Surrogate-model predictions

P63mc Ru7B3 (0001) on top of R-3m KSmS2 (0001)
functional: ML-r2SCAN+rVV10
remark: this method failed a lab check: work of separation
work of interfacial separation: 0.62 J/m2